Estimated by a model fitted to DFT

formula; symmetry; system; theory; remark; result
diamond cubic Si; Fd-3m, No. 227; K(i)-Au(Si) complex; estimated HSE06; -; pairing energy (Fermi level in the middle of the gap, energy cost of separating the pair) 0.6 eV
α-quartz GeO2; -; interstitial Mo diffusion, +1 charge state; ML-predicted r2SCAN; -; migration barrier 1.03 eV
cubic GaP; -; C(i)-N(P) complex; estimated HSE06; shallow levels aren't counted; charge-state transition level (0/+1) referenced to the VBM 0.57 eV
antiferrodistortive O3SrTi; -; Zr(Sr)-Zr(Sr) complex; ML-predicted HSE06; shallow levels aren't counted; charge-state transition level (0/+1) referenced to the VBM 3.39 eV
bixbyite In2O3; -; V(In)-Fe(In) complex; ML-HSE06; shallow levels aren't counted; charge-state transition level (+1/+2) referenced to the VBM 0.47 eV
wurtzite AlN; -; O(i)-C(N) complex; ML-HSE06; shallow levels aren't counted; charge-state transition level (-1/0) referenced to the VBM 2.06 eV
ferroelectric orthorhombic HfO2; -; Si(O)-S(O) complex; ML-HSE06; shallow levels aren't counted; charge-state transition level (-4/-2) referenced to the VBM 6.01 eV
C; Fd-3m; Sb on C's site next to Si on C's site; ML-estimated HSE06; -; pairing energy ((Sb(C)-Si(C)) (q = +2) formed from Sb(C) (q = +1) + Si(C) (q = 0) + h⁺, energy cost of separating the pair) -2.53 eV
zinc-blende GeSi; -; P(Si)-I(Ge) complex, ordered alloy phase; ML-HSE06; -; pairing energy ((I(Ge)-P(Si)) (q = +1) formed from I(Ge) (q = 0) + P(Si) (q = +1), energy cost of separating the pair) 0.77 eV
rutile O2Sn; -; Ga(Sn)-C(O) complex; surrogate HSE06; -; pairing energy ((C(O)-Ga(Sn)) (q = +5) formed from C(O) (q = +6) + Ga(Sn) (q = -1), energy cost of separating the pair) 3.78 eV
monoclinic ZrO2; P21/c; Fe on Zr's site next to Sr on Zr's site; surrogate HSE06; shallow levels aren't counted; charge-state transition level (-2/-1) under the CBM 3.47 eV
HfZrO4 (hafnium zirconium oxide); Pc, No. 7; W(Hf)-Sc(Hf) complex, ordered alloy phase; ML-estimated HSE06; -; pairing energy ((Sc(Hf)-W(Hf)) (q = +2) formed from Sc(Hf) (q = 0) + W(Hf) (q = +2), energy cost of separating the pair) 0.15 eV
rutile O2Ti; -; S(O)-N(O) complex; ML-HSE06; shallow levels aren't counted; charge-state transition level (+7/+8) under the CBM 2.79 eV
β-N4Si3; -; Sr(Si)-C(Si) complex; ML-estimated HSE06; shallow levels aren't counted; charge-state transition level (-2/-1) under the CBM 3.34 eV
4H-CSi; -; F(i)-V(C) complex; ML-HSE06; -; pairing energy ((V(C)-F(i)) (q = +1) formed from V(C) (q = +2) + F(i) (q = -1), energy cost of separating the pair) 2.82 eV
zinc-blende GaAs; F-43m; B on Ga's site next to Ba on Ga's site; ML-HSE06; shallow levels aren't counted; charge-state transition level (0/+1) referenced to the VBM 0.2 eV